Estimates, from a fitted model

For each compound: ML-estimated fundamental gap [eV]; ML-estimated compression modulus [GPa]; ML-estimated rigidity [gigapascals]; ML-estimated volume per atom [Å³]
Mg2Ga2Se5 | 2.36 41.3 20.3 23
Er0.8Sb0.2FeO3 | 1.99 183 79 11.5
Cs2AgBi0.8Sb0.2I6 | 1.78 18.6 8.0 43
RbErZnSe3 | 2.54 29.6 17.8 28
Al0.97B0.03As | 2.12 76 43.5 22
Cu0.5SiZn1.75Se1.6S2.4 | 2.80 65 28.6 21
CsZn2B0.75Bi2.25O7 | 3.05 54 23.9 16.6
VBiOsS2 | 0.28 90 40.0 18.7
In1.6Y0.4Se3 | 1.48 42.0 17.0 27
In4LiFeO8 | 2.59 159 61 12.1
Na2Te3Pb3O9F2 | 3.57 38.7 19.1 16.5
Ba2ScInTe5 | 1.23 31.9 16.9 35
Cs2Sm2Sb2Se9 | 1.50 22.8 12.5 32
Nb2CuAsS10 | 1.37 28.6 16.7 22
DyFe0.75Cr0.25O3 | 1.94 184 83 11.4
LuFeVO5 | 1.19 135 61 12.0
Co0.9Ni0.1As3 | 0.31 127 88 17.1
Ga3RuO7 | 1.78 203 88 10.4
PrEu2BiO6 | 2.49 119 53 15.3
Eu2Al3B4WO16 | 3.00 134 67 11.0
Na2Cd0.95Ba0.05SnS4 | 2.62 28.6 10.6 26
KGeBiS3.6Te0.4 | 1.62 24.1 13.4 27
RbCu2Br3 | 3.75 15.9 7.9 28
Hf0.0134Ir0.6566Se2 | 0.67 95 53 19.8